Sr4AlNbO8 in P21/c, La on Sr's site, in the growth that favours it most | ML-r2SCAN with HSE06 band edges (remark: further charges may be stable) | formation energy with the Fermi level at midgap -1.42 eV
BeHgSe$_2$ in I-42d, No. 122, missing Se atom, in the growth that favours it most | ML-r2SCAN with HSE06 band edges (remark: further charges may be stable) | formation energy with the Fermi level at midgap 1.41 eV